Estimated by a model fitted to DFT

1. tetragonal MgF$_2$(110)/cubic BaO(100): surrogate r2SCAN+rVV10 work per unit area to separate the interface into two free surfaces 0.41 J/m²